To the reader: each result here is what a machine-learned model estimates the named functional would give, not a calculation or measurement. Some random noise has been added.

Turning to an overlayer of Pt(001) on rock salt-type KCl(110) with 5.8e14 C atoms per square centimetre at the buried interface (remark: not checked against measurements), the ML-estimated r2SCAN work of separation after relaxation amounts to 0.09 J/m2.
Using ML-estimated r2SCAN+rVV10, we find that the interfacial work of separation for the RuAl(110)/Hf-ended SrHfO3(101) (orthorhombic perovskite structure) interface with N at 10.5 atoms per nm² (remark: this method failed a lab check: a work of adhesion's change between two substrates) is 1.1 J/m2.
ML-estimated r2SCAN predicts the best-site segregation energy (interface minus semiconductor interior) for the ZrSi2/Ge(110) interface with substitutional B (remark: an idealized interface) to be -0.55 eV.
The table lists the ML-estimated r2SCAN work of separation (relaxed separated slabs minus the joined interface, per unit area, with the impurity on its preferred side) for a film of Cu3Au(111) on MgO(001) (rock salt structure) with 2.3 atoms of C per square nanometre at the interface (remark: not checked against measurements) as 0.58 J/m².
In ML-estimated r2SCAN, the best-site segregation energy (interface minus semiconductor interior) associated with the Cu (fcc)/Si(001) heterointerface hosting a substitutional Ge atom (remark: an idealized interface) is -0.2 eV.
What does ML-estimated HSE06 give for the pair stabilization energy (energy saved by combining two neutral defects into a neutral complex) of a single Si atom replacing Ge and a single N atom replacing O in adjacent positions in the quartz-type GeO2 lattice? -0.18 eV.
The short answer is that the ML-estimated r2SCAN segregation energy (negative when the best interface site is more stable than a site inside the semiconductor) for the RhGe/Si(001) heterointerface hosting the B_i defect (remark: an idealized interface) is -3.07 eV.
Method: ML-estimated r2SCAN; property: segregation energy (best interface site versus semiconductor bulk, negative values favour pile-up); structure: Ti at an interstitial site in the interfacial region of La5Si3 (relaxed from COD 1531377)/Si(001) (remark: an idealized interface); value: about -1.40 eV.
For reference, the ML-estimated HSE06 pair binding energy (energy of the isolated neutral defects minus that of the neutral pair) for the Zr monovacancy adjacent to one Au atom in place of a host Hf atom in HfZrO4 is 1.06 eV.
System: the Ga(010)/BeO(11-20) (wurtzite structure) boundary decorated with O at an areal density of 5.9 nm^-2 (remark: this method failed a lab check: a work of adhesion's change between two substrates); functional: ML-estimated r2SCAN+rVV10; work of separation: 1.04 J/m2.
The ML-estimated r2SCAN result for the bulk-to-interface segregation energy of the C_i defect located at the Si(110)/Be (hcp) boundary (remark: an idealized interface) is -3.62 eV.
Using ML-estimated HSE06, we find that the pair binding energy for the Nb-on-Ge substitution adjacent to the Sb_Si substitutional defect in SiGe (remark: all defects neutral) is 1.0 eV.
Based on ML-estimated r2SCAN+rVV10, the separation energy per unit area (after relaxation, impurity kept on the side that minimizes the energy) for In(101) bonded to ZrO2(111) (baddeleyite structure) with 1/3 ML of C in between (remark: this method failed a lab check: a work of adhesion's change between two substrates) is estimated at 0.6 J/m2.
Estimated trap binding energy (last interstitial only, all species neutral, positive if trapped) for the Al3V complex in Si (Fd-3m) with an extra Fe atom between lattice sites attached (ML-estimated HSE06): 2.25 eV.
The value we adopt for the ML-estimated r2SCAN+rVV10 relaxed work of adhesion of TiN(001) in contact with Hf-ended orthorhombic perovskite-type SrHfO3(101) across an interface containing 1.1e15 atoms/cm² of N (remark: this method failed a lab check: a work of adhesion's change between two substrates) is about 0.4 J/m².
The ML-estimated HSE06 result for the neutral-pair binding energy of a complex of a substitutional F atom and the Si_Ge substitutional defect at nearest-neighbour separation in Ge is about 0.8 eV.
